Learned estimates of DFT results for real and hypothetical materials.

Calculations on Fr2TiMn3NiO10 (space group #6) (temperature: 300) with ML-r²SCAN yield an isotopically pure average lattice thermal conductivity at 300 K (r2SCAN, BTE) of 7.7 W/mK.
Calculations on an isolated Nb solute atom in beta-Hf with ML-r²SCAN yield an enthalpy of solution from the pure element of 0.49 eV.
With ML-r²SCAN, quasi-harmonic to first order, we obtain for La2N3H3 (space group #12) an average linear CTE at 300 K (r2SCAN) of 15.4 ppm/K.
With ML-r²SCAN with HSE06's shift, we obtain for Ta0.63Ti0.22Nb0.15O2.39 glass (remark: a learned potential made the glass; this method failed a lab check) an estimated Tauc-plot optical bandgap of 4.32 eV.